Estimated by a model fitted to DFT

compound; theory; remark; ideal work of separation (W_sep) [J/m^2]
Pm-3m Ti3AlC(110) on Pm-3n Nb3Ge(110); ML-r²SCAN+rVV10; -; 5.29
monoclinic Ir4Si5(10-1)/hexagonal CdSe(10-10); ML-r²SCAN+rVV10; this method failed a lab check: work of separation; 1.13
hexagonal Nb2GaC(0001)/tetragonal MoSi2(110); ML-r²SCAN+rVV10; -; 5.1
tetragonal Nb5Se4(100)/rhombohedral GaF3(01-12); ML-r²SCAN+rVV10; this method failed a lab check: work of separation; 0.63